Right, the ML-estimated elastic constant C11 of Fe0.81Rh0.19 is 180 gigapascals.
Right, the ML-estimated energy gap of ZrK2TeO6 is 3.72 electron volts.
Right, the ML-estimated elastic constant C11 of NiSbAg2 is 80 gigapascals.
Right, the ML-estimated energy gap of KGdGeS4 is 3.44 electron volts.
Right, the ML-estimated Vickers hardness of TbK9Te5.4S0.6 is 1.01 gigapascals.